Task: estimate the ML-r²SCAN+rVV10 result for the Zn–Si exchange defect in triclinic Zn₂AlSiPSe₄ (P1̄, triclinic) (charge: 0).
Answer: swap energy ΔE_swap for two nearby atoms 1.4 eV

Q: What does ML-r2SCAN give for rhombohedral Mg₂AgCu₂ (R3̄m, rhombohedral)?
A: The intrinsic resistivity at 300 K is 5 μΩ cm.

Q: What does ML-r²SCAN with HSE06 band edges give for O vacancy in Ba2MgPoO6 (Fm-3m) (in the growth that favours it most) (remark: further charges may be stable)?
A: The formation energy (E_F = E_g/2) is 0.6 eV.

Q: What does ML-r2SCAN give for a-Si₀.₄₄Y₀.₄₁La₀.₁₅O₁.₀₈₆N₀.₄₂₂ (remark: a learned potential made the glass)?
A: The predicted gap with tail states is 3.4 eV.